Estimated by a model fitted to DFT

According to ML-estimated HSE06, the V_C-Fe_i complex in 4H-SiC has a binding energy (positive if they attract) (v_C(0) + Fe_i(0) → v_C–Fe_i(0)) of 2.86 eV.